## single-layer MoSSe (Se side down)/Pb(100)
ML-r²SCAN+rVV10 with HSE06 band edges results
remark: this method failed a lab check
n-type SBH: 0.64 eV

## Zr3Rh on amorphous Al2O3 with 2 O/nm² between them
ML-r²SCAN results
remark: a learned potential made the glass; this method failed a lab check
effective work function: 3.67 eV

## SrCdS2 (space group Pna2_1, #33), N-on-S substitution (NS)
ML-r²SCAN with HSE06 band edges results
remark: further charges may be stable
(0/1-) level relative to the valence band maximum: 1.28 eV

## non-crystalline Si0.62Y0.22Ge0.16O1.89
ML-r²SCAN results
remark: a learned potential made the glass
static dielectric constant ε_0: 6.82